# Neural-network predictions for materials that may not exist (not simulated directly)

With ML-r²SCAN+U, we obtain for the nickel aluminum niobium oxide NiAlNbO₅ (space group P1̄) (remark: without LO-TO splitting) an ω_max(Γ) of 866 1/cm. With ML-r²SCAN, we obtain for the Co-V-Zn compound Co₂VZn (space group Fm3̄m) (remark: without LO-TO splitting) an ω_max(Γ) of 279 1/cm. With ML-HSEsol, we obtain for the niobium tungsten oxide Nb₂W₂O₁₁ (space group P1̄) (remark: without LO-TO splitting) an ω_max(Γ) of 1063 1/cm. Calculations on Li₃Sc₃Sb₃O₁₃ (space group P1̄) with ML-r²SCANh (remark: without LO-TO splitting) yield an ω_max(Γ) of 750 1/cm. With ML-r²SCAN, we obtain for V4GeS8 (space group F-43m) (remark: without LO-TO splitting) an ω_max(Γ) of 412 1/cm. Calculations on BiV₂SbO₈ (space group C2) with ML-r²SCAN (remark: without LO-TO splitting) yield an ω_max(Γ) of 944 1/cm. Calculations on GaBiTePbO7 (space group Pnma) with ML-r²SCAN (remark: without LO-TO splitting) yield an ω_max(Γ) of 750 1/cm. With ML-r²SCAN, we obtain for the calcium magnesium gold fluoride Ca₃MgAu₄F₂₀ (space group P1̄) (remark: without LO-TO splitting) an ω_max(Γ) of 628 1/cm.